formula; space group; functional; E_f [eV per atom]
CaHf2O5; Pbam; ML-HSE06 hybrid DFT; -3.49
Sc4GeC2S; P-6m2; ML-r2SCANh; -1.18